# A fitted model's guesses for known or invented materials

a-SiO2/a-HfO2 (oxide layer: 75% Ta + 25% Nd) / ML-r2SCAN meta-GGA (remark: a learned potential made the glass; this method failed a lab check; the HfO2 is largely crystalline) / ΔV_th -0.223 V
Au2Zn3 (001) surface [Fdd2, #43] / ML-r2SCAN+rVV10 / WF 4.56 eV
Ba3Mg8Ga2Cu2Sn16 [P4mm, #99] / ML-r2SCAN meta-GGA / intraband plasma frequency 4.67 eV
In0.8125Ga0.1875P/GaAs on GaAs(001) / ML-HSE06 + spin-orbit coupling (remark: this method failed a lab check) / VBO (first layer relative to the second layer) -0.34 eV
a-SiO2-ZnO-Al2O3 (29.2 mol% ZnO and 12.4 mol% Al2O3, balance SiO2) / ML-r2SCAN+rVV10 (remark: a learned potential made the glass) / density 3.02 g/cm³
WZr4Pd3 [P63/mmc, #194] / ML-r2SCAN meta-GGA / predicted VBM–CBM gap 0.00 eV
YPaTe4 [R-3m] / ML-r2SCANh / static relative permittivity 24.1
CuNiGe2O6 (-111) surface [P-1, #2] / ML-r2SCAN meta-GGA / surface energy σ 0.87 J/m2
Ba4PdO6 (01-12) surface [R-3c, #167], from the bulk band edges / ML-HSE06 hybrid DFT / ionization potential (IP) 2.72 eV
Hf2ZrIrN (021) surface [Cmcm, #63] / ML-r2SCAN meta-GGA / WF 3.67 eV
NiP2O6 [P-1], (001) surface / ML-r2SCAN meta-GGA / surface energy σ 0.56 J/m2
Ba3Pu2O5S2 [I4/mmm], (112) surface / ML-r2SCAN meta-GGA / surface energy σ 0.76 J/m2
In4Te2S [R-3m, #166] / ML-r2SCAN+rVV10 / shear modulus G 17.2 GPa
SiS2 [I-42d, #122], Sb_{S}, in the growth environment that most promotes this defect / ML-r2SCAN with HSE06 band edges (remark: further charges may be stable) / formation energy ΔE_f with the Fermi level at the center of the bandgap 1.64 eV
NaBiC6H3F5 (001) surface [P21, #4], from the bulk band edges / ML-r2SCAN+rVV10 / ionization potential (IP) 6.24 eV
a-Al2O3-ZrO2-Y2O3-La2O3 (37.3 mol% Al2O3, 7.5 mol% Y2O3 and 4.5 mol% La2O3, balance ZrO2) / ML-r2SCAN+rVV10 (remark: a learned potential made the glass) / density 4.51 g/cm³
InCo4Sn6Pt [Pmma, #51] / ML-r2SCAN, quasi-harmonic to first order / direction-averaged linear expansion coefficient α_L(300 K) computed with the r2SCAN functional 13.4 ×10⁻⁶ K⁻¹
Pt3SeS2 [C2/c, #15] / ML-r2SCAN meta-GGA / m_e* 0.74 m0
Cl in Ta at 700 K / ML-r2SCAN meta-GGA / Gibbs free energy of grain boundary segregation -1.92 eV
NaPdGaO4 [Imma, #74] / ML-r2SCAN meta-GGA / B_0 140 GPa
I4/mcm W5Si3(110) on P63/mmc MoSe2(0001) / ML-r2SCAN+rVV10 (remark: this method failed a lab check) / work of separation W_sep 1.11 J/m2
NaHg2O2Cl [P6222, #180] / ML-HSE06 hybrid DFT / ε_∞ 3.80
K2UBr4Cl2 [C2/m, #12] / ML-r2SCAN+U / hole mass 12.4 m0
H4C13Se2S3O2 (11-20) surface [R3, #146], from the bulk band edges / ML-r2SCAN meta-GGA / ionization potential (IP) 5.40 eV
CaTiGeO5 [C2/c, #15], Ge_{Ti} / ML-DD-RSH-CAM (remark: further charges may be stable) / transition level ε(0/+) measured from the VBM 1.82 eV
CuGaS2 [I-42d, #122], N_{S}, in the growth environment that most promotes this defect / ML-r2SCAN with HSE06 band edges (remark: further charges may be stable) / formation energy ΔE_f with the Fermi level at the center of the bandgap 1.53 eV
a-TiO2-Nb2O5-Ta2O5 (20.9 mol% Nb2O5 and 14.2 mol% Ta2O5, balance TiO2) / ML-r2SCAN+rVV10 (remark: a learned potential made the glass) / Young's modulus E 95 GPa
SrCo(PO4)2 [R-3, #148] / ML-r2SCAN meta-GGA / predicted VBM–CBM gap 0.63 eV
a-Ge57Sb22Se21 / ML-r2SCAN+rVV10 (remark: a learned potential made the glass) / Young's modulus E 47.5 GPa
ZnInHfN3 [Cc, #9], N_{In} / ML-r2SCAN with HSE06 band edges (remark: further charges may be stable) / transition level ε(0/+) measured from the VBM 1.31 eV
Ti2CCl2 contact to 1L-MoTe2 / ML-r2SCAN+rVV10 / work of separation without relaxation 0.27 J/m2
a-TiO2-SiO2-Ta2O5 (27 mol% SiO2 and 8.1 mol% Ta2O5, balance TiO2) / ML-r2SCAN meta-GGA (remark: a learned potential made the glass) / ε_s 16.4